Estimates for ideal, clean interfaces

HfRu(100) [Pm-3m]/TiO$_2$(101) [P4$_2$/mnm] by estimated r²SCAN+rVV10 (remark: this method failed a lab check: work of separation) → work of separation 3.45 J/m²
Nb$_2$Se(100) [C2/m]/LiZnN(110) [F-43m] by estimated r²SCAN+rVV10 (remark: this method failed a lab check: work of separation) → work of separation 1.91 J/m²
CoSi$_2$(111) [Fm-3m]/BP(111)B [F-43m] by estimated r²SCAN+rVV10 (remark: this method failed a lab check: work of separation) → work of separation 2.33 J/m²
P4/mmm NbIr(100) on C2/m Nb2Se(001) by estimated r²SCAN+rVV10 → work of separation 2.57 J/m²